Estimated by a model fitted to DFT

1. Pm-3n V3Sb(110) on R-3c AlF3(11-20): ML-predicted r2SCAN+rVV10 (remark: this method failed a lab check: work of separation) work of separation 1.2 J/m²